Estimated by a model fitted to DFT

Q: What does ML-predicted DFT-HSE06 give for Cu on Zr's site next to Fe on Zr's site in HfZrO4 (Pc) (an ordered alloy)?
A: The E$_{bind}$ (neutral defects, positive if bound) is 0.6 eV.